SmNb2N4 (space group Pnma)
functional: ML-r2SCAN
figure of merit ρ_0λ: 26.7 ×10⁻¹⁶ Ω m²